# Neural-network predictions

[ML-r2SCAN] sodium niobate [R-3], (0001) surface plane: IP = 5.52 eV
[ML-r2SCAN] AgAlGeO4 [R3c], (11-23) surface plane: IP = 6.16 eV
[ML-r2SCAN+rVV10] LiZn2GaS4 [I-42m], (103) surface plane: IP = 6.18 eV
[ML-r2SCAN+rVV10] K5As2I [I4/mcm], (001) surface plane: IP = 2.30 eV
[ML-r2SCAN] GdGa2BO6 [C2/c], (021) surface plane: IP = 6.73 eV
[ML-r2SCAN+U] Li2VOF4 [Cmcm], (110) surface: IP = 5.54 eV
[ML-r2SCAN] Tl2HgSnTe4 [I-42m], (110) surface: IP = 4.56 eV
[ML-r2SCAN] CeY5TaN8 [Immm], (105) surface plane: IP = 3.43 eV
[ML-r2SCAN] LiAsSeO6 [P-31c], (0001) surface plane: IP = 7.95 eV
[ML-r2SCAN] AgBi5Se8 [C2/m], (110) surface: IP = 5.08 eV
[ML-r2SCAN] zinc pyroarsenate [C2/c], (10-1) surface plane: IP = 7.92 eV
[ML-r2SCAN] lanthanum fluoride selenide [P6_3/mmc], (10-10) surface plane: IP = 5.30 eV
[ML-r2SCAN] ordered Mg0.5Cd0.5S [Pmn2_1], (110) surface plane: IP = 6.61 eV
[ML-r2SCAN] Cs5IO6 [P6122], (11-20) surface: IP = 2.81 eV
[ML-r2SCAN+rVV10] Rb2Pd3Se4 [Pnn2], (010) surface plane: IP = 3.66 eV
[ML-r2SCAN] Ag6InSn8Br24 [C2], (100) surface plane: IP = 5.84 eV
[ML-r2SCAN] Rb4Tl2Si7O19 [C2/m], (001) surface plane: IP = 5.33 eV
[ML-r2SCAN] LiScC [F-43m], (110) surface plane: IP = 3.19 eV
[ML-r2SCAN] ZnAl2As2Te [Cc], (010) surface: IP = 5.49 eV
[ML-r2SCAN] Y3W2SbO12 [P2], (110) surface plane: IP = 5.64 eV
[ML-r2SCAN] Tl2CdGe9Te2S10 [I-42m], (001) surface plane: IP = 5.01 eV
[ML-r2SCAN+U] CdMnIn2O6 [P2_1/c], (111) surface plane: IP = 6.49 eV
[ML-r2SCAN] Li7Zn12Si4AgP16 [P212121], (010) surface: IP = 4.61 eV
[ML-r2SCAN] Ti2Ag4TeS8 [P-1], (001) surface plane: IP = 5.51 eV